Estimates for ideal, clean interfaces

1. NbAs(103)/MnIr(110): surrogate r2SCAN+rVV10 work of separation W_sep 3.21 J m⁻²
2. monoclinic Al₂O₃(100)/ZnAl₂O₄(100): surrogate r2SCAN+rVV10 work of separation W_sep 1.32 J m⁻²
3. ScNiBi(110)/CuRhO₂(101̄4): surrogate r2SCAN+rVV10 work of separation W_sep 2.76 J m⁻²
4. Fm-3m GeTe(111) on R-3m RbSmSe2(0001): surrogate r2SCAN+rVV10 work of separation W_sep 0.47 J m⁻²
5. Pb(001)/wurtzite-type ZnO(112̄0): surrogate r2SCAN+rVV10 (remark: this method failed a lab check: a work of adhesion's change between two substrates) work of separation W_sep 0.65 J m⁻²
6. TaN(101̄0) (P6̄m2)/HfMo₂(110): surrogate r2SCAN+rVV10 work of separation W_sep 4.08 J m⁻²
7. BiOCl(001)/SrUO₄(011̄2): surrogate r2SCAN+rVV10 work of separation W_sep 0.29 J m⁻²
8. Zr₃Al₃C₅(0001)/ZnO(0001)B: surrogate r2SCAN+rVV10 (remark: this method failed a lab check: work of separation) work of separation W_sep 4.29 J m⁻²
9. NiAl(110) on MoB(112) (α-MoB structure): surrogate r2SCAN+rVV10 (remark: this method has passed no lab check, and failed one on pairs that react) work of separation W_sep 3.49 J m⁻²
10. Sn(100)/PrCd(110): surrogate r2SCAN+rVV10 work of separation W_sep 1.68 J m⁻²
11. Ir(111) on LaInO3(010) (orthorhombic perovskite structure): surrogate r2SCAN+rVV10 (remark: this method failed a lab check: a work of adhesion's change between two substrates) work of separation W_sep 1.99 J m⁻²
12. PdHg(110)/MoGe₂(101): surrogate r2SCAN+rVV10 work of separation W_sep 2.31 J m⁻²
13. PdCu₃(110)/Pd₄Se(100): surrogate r2SCAN+rVV10 work of separation W_sep 3.52 J m⁻²
14. NdGa₂(101̄1)/Mo₂GaC(0001): surrogate r2SCAN+rVV10 work of separation W_sep 3.65 J m⁻²
15. I41md NbAs(101) on P4/mbm Ta3B2(100): surrogate r2SCAN+rVV10 work of separation W_sep 3.71 J m⁻²
16. Fd-3m Si(110) on I4/mmm Ba4Sb2O(101): surrogate r2SCAN+rVV10 work of separation W_sep 1.4 J m⁻²
17. ZrSiS(001)/Ra(110): surrogate r2SCAN+rVV10 work of separation W_sep 1.13 J m⁻²
18. Pnma Cd2GeAs4(100) on R-3m Sb2Te3(0001): surrogate r2SCAN+rVV10 work of separation W_sep 0.39 J m⁻²
19. ThIr₅(112̄1)/YbHg(111): surrogate r2SCAN+rVV10 work of separation W_sep 2.95 J m⁻²
20. I-43m Pd16S7(110) on P42/mnm CoF2(100): surrogate r2SCAN+rVV10 (remark: this method failed a lab check: work of separation) work of separation W_sep 0.84 J m⁻²
21. NdGaO₃(001)/Si(110): surrogate r2SCAN+rVV10 work of separation W_sep 2.12 J m⁻²
22. hexagonal C(0001)/Li₂Se(111): surrogate r2SCAN+rVV10 (remark: this method failed a lab check: work of separation) work of separation W_sep 0.28 J m⁻²
23. SiC(110) (F4̄3m)/Lu₂Sn₂O₇(110): surrogate r2SCAN+rVV10 work of separation W_sep 1.7 J m⁻²
24. Zr(0001) on LaB6(111) (calcium hexaboride structure): surrogate r2SCAN+rVV10 (remark: this method has passed no lab check, and failed one on pairs that react) work of separation W_sep 3.04 J m⁻²
25. TeO₃(101̄1)/CaSc₂O₄(001): surrogate r2SCAN+rVV10 work of separation W_sep 1.79 J m⁻²
26. C2/m Hf2Te(001) on I-43m Pd16S7(110): surrogate r2SCAN+rVV10 work of separation W_sep 2.3 J m⁻²
27. RbN₃(112)/BaCu₂O₂(001): surrogate r2SCAN+rVV10 work of separation W_sep 0.49 J m⁻²
28. Nb₅Ge₃(110)/CoAl(110): surrogate r2SCAN+rVV10 work of separation W_sep 3.74 J m⁻²
29. Hf(101̄0)/Ni₂Ge(001): surrogate r2SCAN+rVV10 work of separation W_sep 4.64 J m⁻²
30. Sr(101̄0)/Nb₃B₂(111): surrogate r2SCAN+rVV10 work of separation W_sep 2.25 J m⁻²
31. Ti₂GaN(0001)/ThN(100): surrogate r2SCAN+rVV10 work of separation W_sep 2.33 J m⁻²
32. SiSe₂(010)/As₂Se₃(010): surrogate r2SCAN+rVV10 work of separation W_sep 0.22 J m⁻²